A machine-learned model estimated all of the following values to approximate the stated functional; they are not calculations or measurements. Some random noise has been added.

Method: ML-r²SCAN; property: interface segregation energy; structure: a single In atom replacing Si at the interface that Si(100) forms with a-HfSiO4 (remark: an idealized interface; a learned potential made the glass); value: 0.03 eV.
The ML-r²SCAN prediction for the interfacial dopant segregation energy of an interstitial Fe atom at the buried interface of IrGa-covered Si(110) (remark: an idealized interface) is -2.5 eV.
Applied to an interstitial Fe atom at the buried interface of ZrSi2-covered Si(110) (remark: an idealized interface), ML-r²SCAN gives the segregation energy per atom (most stable interface position minus a position inside the semiconductor) as about -2.3 eV.
For reference, the ML-r²SCAN best-site segregation energy for an extra Mn atom between lattice sites placed at the a-Ga0.7La0.3O1.5-on-Si(100) interface (remark: an idealized interface; a learned potential made the glass) is 0.46 eV.
For a system consisting of P on the Si sublattice at the interface of K (bcc) on Si(111) (remark: an idealized interface), the ML-r²SCAN segregation energy per atom (most stable interface position minus a position inside the semiconductor) is -1.7 eV.
Entry for one N atom in place of a host Si atom at an interface site in the YRh2 (relaxed from COD 1537870)/Si(100) stack (remark: an idealized interface): ML-r²SCAN minimum segregation energy (interface minus semiconductor interior, at the most favourable site) = -2.62 eV.
